{"formula": "orthorhombic BaTiO3 (010)/tetragonal LaCuOS (102)", "xc": "ML-r²SCAN+rVV10 with HSE06 band edges", "ΔE_v (BaTiO3 relative to LaCuOS) [eV]": -2.59}
{"formula": "H12 K2 N6 Sn1", "sg": "R-3, no. 148", "case": "W_Sn", "xc": "ML-r²SCAN with HSE06 band edges", "remark": "further charges may be stable", "acceptor ionization energy (0/-1) [eV]": 3.94}
{"formula": "Ag2 F6 Rh1", "sg": "Pm, no. 6", "xc": "ML-HSE06", "estimated E_gap [eV]": 0.44}
{"formula": "Si4Se96 glass (at.%)", "xc": "ML-r²SCAN+rVV10", "remark": "a learned potential made the glass", "mass density (ρ) [g/cm3]": 4.08}